Output of a DFT surrogate for possibly hypothetical materials.

When Si0.0625Ge0.9375/Si on Si0.59375Ge0.40625(001) is calculated with ML-HSE06 with spin–orbit coupling, the estimated bandgap of Si is 0.9 eV.